CrAgAl2 (No. 129)
functional: ML-r2SCAN
reflectance at the dip minimum: 52 %

Ta5Nb10Ga18 (I4/m)
functional: ML-r2SCAN
reflectance at the dip minimum: 47 %

CoNiGa2 (No. 63)
functional: ML-r2SCAN
reflectance at the dip minimum: 39 %

AuInGe (P63mc)
functional: ML-r2SCAN
reflectance at the dip minimum: 58 %